Machine-learning estimates, not calculations

## anatase TiO2, interstitially diffusing W with charge +2
ML-predicted HSE06 results
diffusion barrier: 1.91 eV

## diamond (C), one Ge atom in place of a host C atom as a nearest neighbour of the Mn interstitial
ML-HSE06 results
remark: shallow levels aren't counted
ε(+1/0) above the valence band maximum: 3.91 eV